{"compound": "a-Si0.67Zn0.2Bi0.13Ox", "method": "ML-r2SCAN+rVV10", "remark": "a learned potential made the glass", "formation energy [eV per atom]": -2.58}
{"compound": "a-Ga–Te–Se (49 at.% Ga, 28 at.% Te and 23 at.% Se)", "method": "ML-r2SCAN+rVV10", "remark": "a learned potential made the glass", "formation energy [eV per atom]": -0.40}
{"compound": "a-Si0.51Hf0.34Y0.15Ox", "method": "ML-r2SCAN+rVV10", "remark": "a learned potential made the glass", "formation energy [eV per atom]": -3.33}
{"compound": "a-La0.49Ti0.33B0.18Ox", "method": "ML-r2SCAN+rVV10", "remark": "a learned potential made the glass", "formation energy [eV per atom]": -3.48}
{"compound": "amorphous W–Al–Si alloy (52 at.% W, 14 at.% Al and 34 at.% Si)", "method": "ML-r2SCAN", "remark": "a learned potential made the glass", "formation energy [eV per atom]": 0.09}
{"compound": "amorphous Ti–Ca alloy (77 at.% Ti and 23 at.% Ca)", "method": "ML-r2SCAN", "remark": "a learned potential made the glass", "formation energy [eV per atom]": 0.26}
{"compound": "amorphous Zr–Co–C alloy (70 at.% Zr, 7 at.% Co and 23 at.% C)", "method": "ML-r2SCAN", "remark": "a learned potential made the glass", "formation energy [eV per atom]": -0.29}
{"compound": "a-Ga0.64B0.28P0.08Ox", "method": "ML-r2SCAN+rVV10", "remark": "a learned potential made the glass", "formation energy [eV per atom]": -2.18}
{"compound": "amorphous Nb–Ta–Zr alloy (61 at.% Nb, 21 at.% Ta and 18 at.% Zr)", "method": "ML-r2SCAN", "remark": "a learned potential made the glass", "formation energy [eV per atom]": 0.18}
{"compound": "a-Ge–Sb–Te–Se (17 at.% Ge, 12 at.% Sb, 63 at.% Te and 8 at.% Se)", "method": "ML-r2SCAN+rVV10", "remark": "a learned potential made the glass", "formation energy [eV per atom]": 0.03}
{"compound": "a-Ge0.34W0.24Zn0.25Sn0.17Ox", "method": "ML-r2SCAN+rVV10", "remark": "a learned potential made the glass", "formation energy [eV per atom]": -1.85}
{"compound": "amorphous Hf44Ir39B11Nb6", "method": "ML-r2SCAN", "remark": "a learned potential made the glass", "formation energy [eV per atom]": -0.64}
{"compound": "a-Ba-Al-Si-B-O-N (cation ratio Ba:Al:Si:B = 46:38:9:7, N/(N+O) = 0.19)", "method": "ML-r2SCAN+rVV10", "remark": "a learned potential made the glass", "formation energy [eV per atom]": -2.77}
{"compound": "a-Sr–Ge–S (40 at.% Sr, 12 at.% Ge and 48 at.% S)", "method": "ML-r2SCAN+rVV10", "remark": "a learned potential made the glass", "formation energy [eV per atom]": -1.68}
{"compound": "a-Si–Te–Se (30 at.% Si, 48 at.% Te and 22 at.% Se)", "method": "ML-r2SCAN+rVV10", "remark": "a learned potential made the glass", "formation energy [eV per atom]": -0.10}
{"compound": "a-Zr0.41B0.32Zn0.27Ox", "method": "ML-r2SCAN+rVV10", "remark": "a learned potential made the glass", "formation energy [eV per atom]": -2.86}
{"compound": "amorphous Au90Al10 oxide", "method": "ML-r2SCAN+rVV10", "remark": "a learned potential made the glass", "formation energy [eV per atom]": -0.79}
{"compound": "amorphous Fe69Ni10B9Sr12", "method": "ML-r2SCAN", "remark": "a learned potential made the glass", "formation energy [eV per atom]": 0.13}
{"compound": "amorphous Al65K28Hf7 oxide", "method": "ML-r2SCAN+rVV10", "remark": "a learned potential made the glass", "formation energy [eV per atom]": -3.06}
{"compound": "amorphous Si19As7S74", "method": "ML-r2SCAN+rVV10", "remark": "a learned potential made the glass", "formation energy [eV per atom]": -0.36}
{"compound": "amorphous Na53Zn28In19 oxide", "method": "ML-r2SCAN+rVV10", "remark": "a learned potential made the glass", "formation energy [eV per atom]": -1.68}
{"compound": "a-Co–Sr–P (36 at.% Co, 22 at.% Sr and 42 at.% P)", "method": "ML-r2SCAN", "remark": "a learned potential made the glass", "formation energy [eV per atom]": -0.64}
{"compound": "a-Al-La-O-N (cation ratio Al:La = 56:44, N/(N+O) = 0.23)", "method": "ML-r2SCAN+rVV10", "remark": "a learned potential made the glass", "formation energy [eV per atom]": -2.96}
{"compound": "amorphous Ga–Sn–Ge alloy (49 at.% Ga, 18 at.% Sn and 33 at.% Ge)", "method": "ML-r2SCAN+rVV10", "remark": "a learned potential made the glass", "formation energy [eV per atom]": 0.16}
{"compound": "amorphous Fe–Ga–Zr–P alloy (49 at.% Fe, 13 at.% Ga, 7 at.% Zr and 31 at.% P)", "method": "ML-r2SCAN", "remark": "a learned potential made the glass", "formation energy [eV per atom]": -0.25}
{"compound": "amorphous Fe–Lu–P alloy (79 at.% Fe, 5 at.% Lu and 16 at.% P)", "method": "ML-r2SCAN", "remark": "a learned potential made the glass", "formation energy [eV per atom]": -0.12}
{"compound": "amorphous Zr92Si8 oxide", "method": "ML-r2SCAN+rVV10", "remark": "a learned potential made the glass", "formation energy [eV per atom]": -3.61}
{"compound": "a-Si–Sb–Te (18 at.% Si, 73 at.% Sb and 9 at.% Te)", "method": "ML-r2SCAN+rVV10", "remark": "a learned potential made the glass", "formation energy [eV per atom]": 0.15}
{"compound": "a-Co–B–N–H (37 at.% Co, 23 at.% B, 20 at.% N and 20 at.% H, 2.261 g/cc)", "method": "ML-r2SCAN+rVV10", "remark": "a learned potential made the glass", "formation energy [eV per atom]": 0.00}
{"compound": "amorphous W56Ba44 oxide", "method": "ML-r2SCAN+rVV10", "remark": "a learned potential made the glass", "formation energy [eV per atom]": -2.74}
{"compound": "a-SiBNH (atomic ratio Si:B:N:H = 7:49:30:14, 1.729 g/cc)", "method": "ML-r2SCAN+rVV10", "remark": "a learned potential made the glass", "formation energy [eV per atom]": -0.50}
{"compound": "a-Si-B-O-N (cation ratio Si:B = 86:14, N/(N+O) = 0.76)", "method": "ML-r2SCAN+rVV10", "remark": "a learned potential made the glass", "formation energy [eV per atom]": -1.41}